* BaAcAgS3 in C2/m: ML-r²SCAN+rVV10 effective mass of holes 0.90 m0
* α-In2Se3 monolayer (tetrahedral In down) contacted by TiS2: ML-r²SCAN+rVV10 with HSE06 band edges (remark: this method failed a lab check) ΦBn 1.35 eV
* junction between GaAs and InP0.75As0.25 (substrate: GaSb(001)): ML-HSE06 + SOC (remark: this method failed a lab check) ΔEc (InAs0.25P0.75 relative to GaAs) 0.16 eV
* CoNiAs2 in P-3m1, No. 164, (0001) surface: ML-r2SCAN E_vac − EF 4.83 eV
* amorphous SiO2/HfO2 with a mixed-oxide dipole layer (50% V, 50% Zr): ML-r2SCAN (remark: a learned potential made the glass; this method failed a lab check; the HfO2 is largely crystalline) Vth change -0.164 V
* Sr3MgZn3 in Cmcm: ML-r2SCAN plasma energy 3.09 eV
* Be4Sn2TaAsO13 in P21, No. 4: ML-r2SCAN formation enthalpy -2.37 eV/atom
* Ba2Pd6CuP in R-3m, No. 166: ML-r2SCAN formation enthalpy -0.59 eV/atom